Estimated by a model fitted to DFT

surrogate DFT-HSE06 predicts that the Si-Cr pair (Si$_{\mathrm{O}}$–Cr$_{\mathrm{i}}$) in low quartz (SiO$_{2}$) (remark: shallow levels aren't counted) has a charge-state transition level (-/2-) referenced to the VBM of 7.12 eV.

surrogate DFT-HSE06 gives the Be-Li pair (BeZr–LiZr) in monoclinic ZrO$_{2}$ (P2$_{1}$/c) (remark: shallow levels aren't counted) a charge-state transition level (-/2-) under the CBM of 3.43 eV.

estimated DFT-HSE06 gives the Mn-Re pair (MnCa–ReCa) in CaF$_{2}$ (Fm$\bar{3}$m) (remark: shallow levels aren't counted) a charge-state transition level (+/0) referenced to the VBM of 6.14 eV.

estimated DFT-HSE06 predicts that interstitial Zr (Zr$_{\mathrm{i}}$) diffusion in 4H-SiC (q = +2) has a migration barrier of 2.28 eV.